Machine-learning estimates for known or invented materials (not simulated directly):

Task: estimate the ML-r2SCAN meta-GGA result for MoRh2Si3 in Pmc21.
Answer: resistivity–mean free path product (ρλ) 18 ×10⁻¹⁶ Ω m²

Q: What does ML-r2SCAN+rVV10 with HSE06 band edges give for PbClF(001) on an InN(11-20) substrate, lattice match 2?
A: The conduction band offset E_c(PbClF) − E_c(InN) is 2.2 eV.

Q: What does ML-r2SCAN+rVV10 give for amorphous B2O3-Nb2O5-SiO2 (19.8 mol% Nb2O5 and 19.8 mol% SiO2, balance B2O3) (remark: a learned potential made the glass)?
A: The mean nearest-neighbour bond distance is 1.59 angstrom.

Task: estimate the ML-r2SCAN+rVV10 shifted to the HSE06 gap result for triclinic C22H26O4 in P-1.
Answer: 589 nm birefringence 0.4

Task: estimate the ML-r2SCAN meta-GGA result for BaSrPdZn2 in Imm2.
Answer: wavelength at the reflectance minimum 435 nm

Task: estimate the ML-r2SCAN meta-GGA result for hexagonal YMgSn4 intermetallic in P-6m2.
Answer: unscreened free-electron (Drude) plasma energy 5.4 eV

Q: What does ML-r2SCAN+U shifted to the HSE06 gap give for monoclinic As1 Cs2 Mg1 Ni1 O8 P1 in P2/c?
A: The predicted onset–gap separation (E_onset − E_gap) is 0.17 eV.

Q: What does ML-r2SCAN meta-GGA give for monoclinic P1 Pt6 Rh2 Sb1 in C2/m?
A: The energy of the lowest plasmon mode is 21 eV.